README: all listed values are machine-learned estimates of what the stated method would give and should not be cited as calculations or measurements. Some random noise has been added.

Note on the Ru–Cd complex (RuSi–CdSi) in diamond cubic Si: Eb (neutral pair from neutral constituents, positive means attraction) with ML-HSE06 is 0.4 eV.
The film-substrate work of separation (including relaxation, with the impurity remaining on the surface where it is more stable) for Ru (0001) in contact with Pd-terminated delafossite-type PdCoO2 (0001) across an interface containing 1.3e15 hydrogen atoms per square centimetre (remark: not checked against measurements), according to ML-r2SCAN, is 3.2 J m-2.
Based on ML-HSE06, the binding energy E_b for neutral pair from neutral constituents (positive means attraction) for the complex formed by the iron interstitial and a calcium substitutional in elemental silicon (Si) is estimated at about 2.2 eV.
[ML-HSE06] The binding energy (neutral defects, isolated defects minus complex) for interstitial Cl next to interstitial Pd in 4H-SiC (P63mc) is 2.6 eV.
For the minimum segregation energy (interface minus semiconductor interior, at the most favourable site) for one vanadium atom in an interstitial position at the interface of Si (110) with an overlayer of YPt2 (relaxed from COD 2310882) (remark: an idealized interface), the ML-r2SCAN value is -2.21 eV.
